ML-r2SCAN+rVV10 gives GeTaS2 (P-6m2) an imaginary dielectric function ε2 (interband only) at 1.5 eV of 10.6.